Approximate values: calculated results with some random noise added.

The triple donor level (+3/+2) above E_v obtained with approximate r2SCAN for the Ga-N pair (GaAl–NO) in α-Al2O3 is about 0.00 eV.
The approximate HSE06 result for the transition level (+1/−1) above E_v of the F-O pair (F_{O}–O_{i}) in A-type La2O3 (remark: the host may rearrange around F_O–O_i(+1); F_O–O_i(-1) has rearranged away from the named sites) is about 1.7 eV.
Approximate PBE0 puts the acceptor level (0/−1) above E_v for Zn on Al's site in wurtzite AlN (P63mc) at about 1.42 eV.
The table lists the approximate r2SCAN transition level (0/−3) above E_v for Be on In's site next to a vacancy of In in zinc-blende InP (F-43m) (remark: Be_In–v_In(0) can rearrange into a lower defect; the host may rearrange around Be_In–v_In(0); Be_In–v_In can rearrange into a lower defect) as 0.75 eV.
Our approximate HSE06 estimate of the transition level (0/−2) above E_v for the Sc-Y pair (ScHf–YHf) in orthorhombic HfO2 (Pca21, orthorhombic) (remark: the host may rearrange around Sc_Hf–Y_Hf(0)) is 1.40 eV.
The approximate HSE06 data give the double acceptor level (−1/−2) above E_v for Mg on Ga's site next to Zn on Ga's site in β-Ga2O3 (C2/m) as 1.6 eV.
Our approximate PBE0 estimate of the transition level (+6/+5) above E_v for the N-P pair (NO–PSi) in zircon-type ZrSiO4 (remark: N_O–P_Si(+6) may not be converged; N_O–P_Si(+5) may not be converged; the host may rearrange around N_O–P_Si(+5)) is about 0.50 eV.
Property: acceptor level (0/−1) above E_v; system: an interstitial H atom (H_{i}) in c-BN; approximate HSE06 value: about 3.99 eV.
Result for the C-vacancy pair (CO–VO) in monoclinic Ga2O3 (remark: C_O–v_O(+6) may not be converged; the host may rearrange around C_O–v_O(+4); the host may rearrange around C_O–v_O(+6)), approximate HSE06 level, transition level (+6/+4) above E_v: 1.78 eV.
As for a Hf vacancy defect (VHf) in monoclinic HfZrO4 (Pc, monoclinic, ordered arrangement of the alloy atoms) (remark: v_Hf(0) can rearrange into a lower defect; the host may rearrange around v_Hf(0); the host may rearrange around v_Hf(-1); v_Hf can rearrange into a lower defect), the acceptor level (0/−1) above E_v with approximate HSE06 comes out at about 1.57 eV.
We report the approximate PBE0 transition level (+3/+1) above E_v for Al on Zn's site next to a vacancy of O in wurtzite ZnO (P63mc) as about 2.5 eV.
As for the W-vacancy pair (WHf–VHf) in monoclinic HfZrO4 (Pc, monoclinic, ordered arrangement of the alloy atoms) (remark: W_Hf–v_Hf can rearrange into a lower defect; a level of W_Hf–v_Hf may be missing), the triple acceptor level (−2/−3) above E_v with approximate HSE06 comes out at 3.9 eV.
Approximate PBE0 puts the donor level (+1/0) above E_v for the Sc-Si pair (ScHf–SiHf) in monoclinic HfO2 (P21/c, monoclinic) (remark: the host may rearrange around Sc_Hf–Si_Hf(+1)) at 0.85 eV.
The entry for the B-N pair (B_{Al}–N_{i}) in wurtzite AlN (P63mc, hexagonal) records the approximate PBE0 acceptor level (0/−1) above E_v as 3.1 eV.
At the approximate PBE0 level, the double acceptor level (−1/−2) above E_v for the Ag-Li pair (AgZn–LiZn) in wurtzite ZnO (P63mc, hexagonal) is 2.30 eV.
For the As-F pair (As_{Si}–F_{i}) in zinc-blende SiGe (ordered arrangement of the alloy atoms) (remark: As_Si–F_i(+2) can rearrange into a lower defect), the transition level (+2/0) above E_v expected from approximate HSE06 is about 0.31 eV.
For Cl on C's site next to Sc on Si's site in 4H-SiC (P63mc), the approximate r2SCAN acceptor level (0/−1) above E_v is 2.22 eV.
